Task: estimate the ML-HSE06 hybrid DFT result for a CdNa2GeSeS3(010) slab (Cm) (from the bulk band edges).
Answer: ionization potential 6.29 eV

Task: estimate the ML-r2SCAN+U result for a W3AgO8(100) slab (C2/m) (from the bulk band edges).
Answer: ionization potential 5.16 eV

Q: What does ML-HSE06 hybrid DFT give for the (100) surface of SrZn3O4 (P21) (from the bulk band edges)?
A: The ionization potential is 5.79 eV.

Q: What does ML-HSE06 hybrid DFT give for a WSr2O5(100) slab (C2) (from the bulk band edges)?
A: The ionization potential is 5.80 eV.

Q: What does ML-r2SCAN meta-GGA give for the (331) surface of LiGaMo4O8 (F-43m) (from the bulk band edges)?
A: The ionization potential is 4.67 eV.

Q: What does ML-HSE06 hybrid DFT give for the (001) surface of Cs2(UO2)2(SeO4)3 (P-421m) (from the bulk band edges)?
A: The ionization potential is 7.61 eV.

Task: estimate the ML-r2SCAN meta-GGA result for a VCeAgO5(100) slab (C2/c) (from the bulk band edges).
Answer: ionization potential 6.30 eV

Q: What does ML-r2SCAN+U give for a ZnYO4(11-1) slab (C2/c) (from the bulk band edges)?
A: The ionization potential is 5.65 eV.

Task: estimate the ML-r2SCAN meta-GGA result for a KMgVO4·H2O(001) slab (Pmn21) (from the bulk band edges).
Answer: ionization potential 6.50 eV

Q: What does ML-HSE06 hybrid DFT give for a MoHf3C8O20(112) slab (Pnna) (from the bulk band edges)?
A: The ionization potential is 6.45 eV.

Task: estimate the ML-r2SCAN+rVV10 result for a (001) slab of CrSbS3 (chromium antimony trisulfide) (Pnma) (from the bulk band edges).
Answer: ionization potential 5.53 eV

Q: What does ML-r2SCAN meta-GGA give for the (010) surface of NaSb3O8 (P21/c) (from the bulk band edges)?
A: The ionization potential is 8.12 eV.